A fitted model's guesses for possibly hypothetical materials (not calculations).

Task: estimate the ML-r²SCAN result for a neutral vacant As site in calcium palladium arsenide Ca2Pd5As2 (space group P4/mmm, no. 123) (As-rich).
Answer: formation energy 2.3 eV

Task: estimate the ML-r²SCAN result for a neutral vacant H site in Ba2YCu2HWO7 (space group P-42m, no. 111) (H-rich).
Answer: formation energy 0.7 eV

Task: estimate the ML-r2SCAN+rVV10 result for a neutral vacant Se site in Sr2Lu2Zr3SnSe13 (space group Cc, no. 9) (Se-rich).
Answer: formation energy 1.3 eV

Task: estimate the ML-r²SCAN result for a neutral vacant P site in Ba3ErHfP2RhN3 (space group P1, no. 1) (P-rich).
Answer: formation energy 2.8 eV

Q: What does ML-r²SCAN give for a neutral vacant Al site in Ce-Al-Ga-Ni compound CeAl5Ga6Ni7 (space group Immm, no. 71) (Al-rich)?
A: The formation energy is 1.9 eV.

Q: What does ML-r²SCAN give for a neutral vacant Ti site in barium hafnium titanium oxide Ba4HfTi3O12 (space group R3m, no. 160) (Ti-rich)?
A: The formation energy is 13.8 eV.

Q: What does ML-r²SCAN give for a neutral vacant Ni site in Ba-Ni-Rh compound Ba2NiRh3 (space group P-62m, no. 189) (Ni-rich)?
A: The formation energy is 0.6 eV.

Q: What does ML-r2SCAN+rVV10 give for a neutral vacant Se site in cesium mercury aluminum selenide CsHg4Al5Se12 (space group P1, no. 1) (Se-rich)?
A: The formation energy is 1.7 eV.

Task: estimate the ML-r²SCAN result for a neutral vacant S site in Ga4SiS4 (space group F-43m, no. 216) (S-rich).
Answer: formation energy 3.0 eV

Q: What does ML-r²SCAN give for a neutral Ir vacancy in Ca2IrO4 (space group P42) (Ir-rich)?
A: The formation energy is 1.8 eV.

Task: estimate the ML-r2SCAN+rVV10 result for a neutral vacant Y site in sodium yttrium telluride NaYTe2 (space group Pna2_1, no. 33) (Y-rich).
Answer: formation energy 6.7 eV

Task: estimate the ML-r2SCAN+rVV10 result for a neutral vacant N site in ZnInNS (space group P3m1, no. 156) (N-rich).
Answer: formation energy 1.2 eV